Surrogate-model predictions

With ML-estimated HSE06, we obtain for the nearest-neighbour pair of the Zr_Zn substitutional defect and Cl at a site normally held by S in zinc-blende ZnS a stabilization energy of the pair in Cl_S(+1) + Zr_Zn(+2) → Cl_S–Zr_Zn(+3) of -0.99 eV.
With estimated HSE06, we obtain for Al at a site normally held by Hf and Sc on the Si sublattice side by side in hafnon, HfSiO4 (remark: shallow levels aren't counted) a -1/-2 level below the conduction band minimum of 5.63 eV.